At the ML-r²SCAN level, SrCaRh (space group Cmce) shows a free-carrier plasma frequency of 2.64 eV. At the ML-r²SCAN level, a neutral Pd monovacancy (VPd) in Te3Ir2Pd10 (space group P3m1, no. 156) (Pd-rich regime) shows a defect formation energy of 0.23 eV. According to ML-r²SCAN, the Al_Mo + Mo_Al antisite pair in lacunar spinel AlMo4S8 (space group F-43m, no. 216) (charge: 0) has an antisite pair formation energy (nearby sites) of 2.97 eV. At the ML-r²SCAN level, amorphous Fe71B11Ni10Ti8 (remark: a learned potential made the glass) shows an energy of formation ΔEf of 0.03 eV/atom.